Machine-learning estimates for known or invented materials

ML-r2SCAN run on Ni0.5Al0.5 metallic glass (remark: a learned potential made the glass) finished: E_form = -0.47 eV/atom
ML-r2SCAN+rVV10 run on a-Zr0.92Y0.08O1.96 (remark: a learned potential made the glass) finished: E_form = -3.69 eV/atom
ML-r2SCAN+rVV10 run on a-Ti0.6Si0.26La0.14O1.93 (remark: a learned potential made the glass) finished: E_form = -3.30 eV/atom
ML-r2SCAN run on a-B40Co29Fe31 (remark: a learned potential made the glass) finished: E_form = -0.04 eV/atom
ML-r2SCAN run on Fe63Si15Ti22 metallic glass (remark: a learned potential made the glass) finished: E_form = -0.12 eV/atom
ML-r2SCAN+rVV10 run on amorphous La38Ti30Ta25Nb7 oxide (remark: a learned potential made the glass) finished: E_form = -3.44 eV/atom
ML-r2SCAN+rVV10 run on a-Hf0.81Ba0.19O1.81 (remark: a learned potential made the glass) finished: E_form = -3.68 eV/atom
ML-r2SCAN+rVV10 run on a-SiOxNy (N/(N+O) = 0.63) (remark: a learned potential made the glass) finished: E_form = -1.65 eV/atom
ML-r2SCAN+rVV10 run on amorphous Sb77Si23 oxide (remark: a learned potential made the glass) finished: E_form = -1.74 eV/atom
ML-r2SCAN+rVV10 run on a-La19Sb18Se37Te26 (remark: a learned potential made the glass) finished: E_form = -0.74 eV/atom
ML-r2SCAN+rVV10 run on a-Ba19Ga49Se32 (remark: a learned potential made the glass) finished: E_form = -0.81 eV/atom
ML-r2SCAN+rVV10 run on a-Al0.62Sr0.23Hf0.15O1.46 (remark: a learned potential made the glass) finished: E_form = -3.35 eV/atom
ML-r2SCAN+rVV10 run on a-B55H19O10Si16 (density 2.348 g/cm³) (remark: a learned potential made the glass) finished: E_form = -0.18 eV/atom
ML-r2SCAN+rVV10 run on a-Al0.53La0.37Si0.1O1.55 (remark: a learned potential made the glass) finished: E_form = -3.43 eV/atom
ML-r2SCAN+rVV10 run on amorphous Ni84H16 at 2.712 g/cm³ (remark: a learned potential made the glass) finished: E_form = 0.31 eV/atom
ML-r2SCAN+rVV10 run on a-Sr0.57La0.43O1.215 (remark: a learned potential made the glass) finished: E_form = -3.22 eV/atom
ML-r2SCAN+rVV10 run on a-Te0.72Ta0.28O2.14 (remark: a learned potential made the glass) finished: E_form = -1.69 eV/atom
ML-r2SCAN+rVV10 run on amorphous Si63Cr22Y15 oxynitride with 43% N (remark: a learned potential made the glass) finished: E_form = -2.15 eV/atom
ML-r2SCAN+rVV10 run on a-Se40Si38Sr22 (remark: a learned potential made the glass) finished: E_form = -0.84 eV/atom
ML-r2SCAN+rVV10 run on a-La0.87Nb0.09Hf0.04O1.61 (remark: a learned potential made the glass) finished: E_form = -3.64 eV/atom
ML-r2SCAN+rVV10 run on a-La0.51Si0.49O1.745 (remark: a learned potential made the glass) finished: E_form = -3.45 eV/atom
ML-r2SCAN+rVV10 run on a-Si0.92P0.08OxNy (N/(N+O) = 0.62) (remark: a learned potential made the glass) finished: E_form = -1.64 eV/atom
ML-r2SCAN run on Bi67Cu22Hf11 metallic glass (remark: a learned potential made the glass) finished: E_form = 0.09 eV/atom
ML-r2SCAN+rVV10 run on a-H27O5Sc30Si38 (density 2.064 g/cm³) (remark: a learned potential made the glass) finished: E_form = -0.63 eV/atom